| Crystal | Space group | Case | Method | Remark | Result |
|---|---|---|---|---|---|
| HfIrSi | Pnma | - | ML-r²SCAN+rVV10 | - | bulk modulus 233 GPa |
| LaVO4 | I41/amd | - | ML-r²SCAN | - | mean lattice thermal conductivity with one isotope of each element at 300 K by the Boltzmann equation in r2SCAN 7.6 W/(m K) |
| P42/mnm TaO2(110) on Pnma YScO3(001) | - | - | ML-r²SCAN+rVV10 with HSE06 band edges | this method failed a lab check | electron barrier 2.43 eV |
| Be2Hg2S7Sb2 | Pmna, no. 53 | S on the Hg site | ML-HSE | further charges may be stable | transition level above valence band (0/-1) 1.30 eV |
| La2HfTa2N6 | P-3 | (10-11) surface | an ML model of the study of adsorption in HSE06+D4 (starting from r²SCAN's structures) | - | adsorption energy of CO by HSE06+D4 -1.96 eV |
| Na2U2Al6Sb6Te9 | Cmcm | - | ML-r²SCAN+rVV10 | - | mean electron effective mass 1.04 electron masses |
| amorphous In0.63Ge0.2Zn0.17O1.515 | - | - | ML-r²SCAN+rVV10 | a learned potential made the glass | formation energy -1.75 eV/atom |
| Ga4Mg3Ni2Pt9 | Pmm2, no. 25 | - | ML-r²SCAN | - | predicted band gap 0.00 eV |
| As14Cl2F4GeMg8 | P2_1, no. 4 | - | ML-r²SCAN | - | mean electron effective mass 0.42 electron masses |
| HfO2 | Pnma | F on O's site | ML-DD-RSH-CAM | further charges may be stable | transition level above valence band (0/-1) 5.96 eV |
| Fr2(LiO3)(Li3) | P21 | - | ML-r²SCAN+rVV10 | - | predicted band gap 2.92 eV |
| BiRbS3 | P2_1/m, no. 11 | - | ML-r²SCAN+rVV10 | - | mean electron effective mass 0.50 electron masses |
| Al2F8Sr | Ccc2, no. 37 | - | ML-HSE | - | predicted band gap 9.61 eV |
| Ga3LaPt2(11-3) surface | C2/m, no. 12 | - | an ML model of the study of adsorption in HSE06+D4 (starting from r²SCAN's structures) | - | adsorption energy of Cl by HSE06+D4 -1.89 eV |
| Ba4Ir3 | I-43d, no. 220 | - | ML-r²SCAN | - | predicted band gap 0.00 eV |
| B4BaMn3O12 | R32, no. 155 | - | ML-r²SCAN+U | - | formation energy -2.48 eV per atom |
| NiO5Sc2 | C2/m, no. 12 | - | ML-r²SCAN+U | - | static dielectric constant 15.3 |
| Mo3Mn/a-HfSiO4 interface | - | - | ML-r²SCAN | a learned potential made the glass | unrelaxed work of separation 1.78 J/m² |
| amorphous Al0.49Si0.41Ca0.1O1.655 | - | - | ML-r²SCAN+rVV10 | a learned potential made the glass | Young's modulus 92 GPa |
| ordered Mg0.5Cd0.5S | Cm, no. 8 | - | ML-r²SCAN | - | static dielectric constant 7.5 |
| Li5Mn12Co3O32 | P2/m | - | ML-r²SCAN+U | - | hole mass 9.6 m_e |
| R-3m NaErS2(10-14) on Cmcm CaPtO3(010) | - | - | ML-r²SCAN+rVV10 with HSE06 band edges | 4f levels left out | valence offset (film less substrate) 0.51 eV |
| Ge15Pa3Y2 | P-62m, no. 189 | Ge–Pa antisite pair, charge: 0 | ML-r²SCAN | - | energy to exchange two nearby atoms 2.45 eV |
| Hg2In2Li4S3Se8Sn2 | P-1, no. 2 | - | ML-r²SCAN | - | predicted band gap 1.59 eV |
| diamond-type C(001) with an AgMg(110) overlayer | - | - | ML-r²SCAN+rVV10 with HSE06 band edges | - | electron barrier 4.42 eV |
| CaGe2(11-22) surface | P6/mmm, no. 191 | - | ML-r²SCAN | - | work function 3.79 eV |
| interface between Pd5B2 and Si(100), with interfacial Zn | - | - | ML-r²SCAN | - | interface energy 0.18 J/m² |
| BaMgCo2Sn2Se8 | R3 | neutral Se vacancy, Se-rich | ML-r²SCAN+rVV10 | - | formation energy 1.40 eV |
| β-Al0.25In0.5Ga1.25O3/β-Ga2O3 on β-Al0.75In0.25GaO3(−201) | - | - | an ML model of a dielectric-dependent hybrid+SOC | this method failed a lab check | hole barrier from the first layer into the second 0.37 eV |
| BaMnO8Se2 | R-3, no. 148 | - | ML-r²SCAN+U and HSE06 | - | static dielectric constant 9.3 |
| Pm-3m PbTiO3(100) on Pn-3m Cu2O(110), fit 3 | - | - | ML-r²SCAN+rVV10 with HSE06 band edges | - | valence offset (film less substrate) -1.36 eV |
| junction between GaAsSb (Sb content 75%) and In0.6875Al0.25Ga0.0625As0.5P0.5, strained to InP (001) | - | - | ML-HSE06+SOC | this method failed a lab check | hole barrier from the first layer into the second 0.95 eV |